Learned estimates of DFT results for known or invented materials (not first-principles results):

Calculations on tetragonal Nb₄ZnFe in No. 124 with ML-r2SCAN yield a R(550 nm) of 60 %.

With ML-r2SCAN, we obtain for Pt5AgSi2 in Immm a R(550 nm) of 56 %.

With ML-r2SCAN, we obtain for monoclinic Pd₂Rh₃La₂ in No. 12 a R(550 nm) of 55 %.

With ML-r2SCAN, we obtain for trigonal AlZn₁₃CuPt₅ in No. 156 a R(550 nm) of 62 %.